Output of a DFT surrogate for real and hypothetical materials (not first-principles results):

LiCr2Re2F15 (C2/c) (at 300 K) was studied in ML-r2SCAN+U, where its isotopically pure κph equals 2.00 W/(m·K).
Within ML-r2SCAN, NaSr3Be3(BO3)3Br4 (R3m) (at 300 K) is found to have an isotopically pure κph of 1.07 W/(m·K).
Within ML-r2SCAN, tetragonal KLi2BN2 (I4/mmm, #139) (at a temperature of 300 K) is found to have an isotopically pure κph of 4.4 W/(m·K).
Within ML-r2SCAN+rVV10, triclinic SbSI (P-1, #2) (at a temperature of 300 K) is found to have an isotopically pure κph of 0.92 W/(m·K).
monoclinic K4TlPb2BiO6 (P21, #4) (temperature: 300) was studied in ML-r2SCAN, where its isotopically pure average lattice thermal conductivity at room temperature (r2SCAN, BTE) equals 0.80 W/(m·K).
triclinic Pb4GeTe5 (P-1, #2) (at a temperature of 300 K) was studied in ML-r2SCAN, where its isotopically pure κph equals 0.65 W/(m·K).
triclinic CaCuMoWO8 (P-1, #2) (at a temperature of 300 K) was studied in ML-r2SCAN, where its isotopically pure κph equals 2.49 W/(m·K).
Hf7TeO16 (P21) (at 300 K) was studied in ML-r2SCAN, where its isotopically pure κph equals 4.8 W/(m·K).
Tm2Mn2O7 (Fd-3m) (at 300 K) was studied in ML-r2SCAN+U, where its isotopically pure κph equals 4.6 W/(m·K).
tetragonal Be3GeAs2Se2 (P-4m2, #115) (temperature: 300) was studied in ML-r2SCAN, where its isotopically pure average lattice thermal conductivity at room temperature (r2SCAN, BTE) equals 75 W/(m·K).
Within ML-r2SCAN, BeS (F-43m) (at 300 K) is found to have an isotopically pure κph of 173 W/(m·K).
Within ML-r2SCAN, Ba2MgTiZnS6 (Imm2) is found to have an isotopically pure average lattice thermal conductivity at room temperature (r2SCAN, BTE) of 1.47 W/(m·K).
rhombohedral Ta2Cd3Sb2MoO16 (R-3, #148) (temperature: 300) was studied in ML-r2SCAN, where its isotopically pure average lattice thermal conductivity at room temperature (r2SCAN, BTE) equals 3.6 W/(m·K).
orthorhombic Sr3CaPo4 (Cmmm, #65) (at a temperature of 300 K) was studied in ML-r2SCAN+rVV10, where its isotopically pure κph equals 4.9 W/(m·K).
Within ML-r2SCAN, orthorhombic In3Al3SiS8 (P222, #16) is found to have an isotopically pure average lattice thermal conductivity at room temperature (r2SCAN, BTE) of 0.95 W/(m·K).
Within ML-r2SCAN, Na2MgHfO4 (P2/m) (at 300 K) is found to have an isotopically pure κph of 7.4 W/(m·K).
monoclinic La2SnS5 (C2/m, #12) (temperature: 300) was studied in ML-r2SCAN, where its isotopically pure average lattice thermal conductivity at room temperature (r2SCAN, BTE) equals 1.95 W/(m·K).
rhombohedral Mg4HgO5 (R3m, #160) (at a temperature of 300 K) was studied in ML-r2SCAN, where its isotopically pure κph equals 15.9 W/(m·K).
monoclinic RbW3O8 (C2/m, #12) (at a temperature of 300 K) was studied in ML-r2SCAN+U, where its isotopically pure κph equals 2.33 W/(m·K).
Within ML-r2SCAN, monoclinic Gd3BiO3 (C2/m, #12) (at a temperature of 300 K) is found to have an isotopically pure κph of 2.23 W/(m·K).
Within ML-r2SCAN, orthorhombic PbSi7O16 (Cmmm, #65) (temperature: 300) is found to have an isotopically pure average lattice thermal conductivity at room temperature (r2SCAN, BTE) of 27.8 W/(m·K).
orthorhombic AgInZrO4 (Imma, #74) (at a temperature of 300 K) was studied in ML-r2SCAN, where its isotopically pure κph equals 2.37 W/(m·K).
orthorhombic La5TiNbGa3N11 (Cmc21, #36) (temperature: 300) was studied in ML-r2SCAN, where its isotopically pure average lattice thermal conductivity at room temperature (r2SCAN, BTE) equals 3.5 W/(m·K).
Within ML-r2SCAN+rVV10, monoclinic Ga2TeSeS (Cc, #9) (at a temperature of 300 K) is found to have an isotopically pure κph of 4.5 W/(m·K).
Within ML-r2SCAN+U, tetragonal MnLu2O4 (I41/amd, #141) (at a temperature of 300 K) is found to have an isotopically pure κph of 11.5 W/(m·K).
Within ML-r2SCAN+rVV10, rhombohedral TlAgBi2Te4 (R-3m, #166) (at a temperature of 300 K) is found to have an isotopically pure κph of 0.63 W/(m·K).
orthorhombic Sr3GeTe (Pnma, #62) was studied in ML-r2SCAN, where its isotopically pure average lattice thermal conductivity at room temperature (r2SCAN, BTE) equals 0.93 W/(m·K).
cubic RbRaAs (F-43m, #216) was studied in ML-r2SCAN+rVV10, where its isotopically pure average lattice thermal conductivity at room temperature (r2SCAN, BTE) equals 1.66 W/(m·K).
Within ML-r2SCAN, tetragonal Mg2CdO4 (I41/amd, #141) (at a temperature of 300 K) is found to have an isotopically pure κph of 11.1 W/(m·K).
monoclinic NaLa2SbO6 (P21/c, #14) (at a temperature of 300 K) was studied in ML-r2SCAN, where its isotopically pure κph equals 2.69 W/(m·K).
CaTi5O11 (P21/c) (at 300 K) was studied in ML-r2SCAN, where its isotopically pure κph equals 2.90 W/(m·K).
tetragonal LiInSe2 (I-42d, #122) (at a temperature of 300 K) was studied in ML-r2SCAN, where its isotopically pure κph equals 6.8 W/(m·K).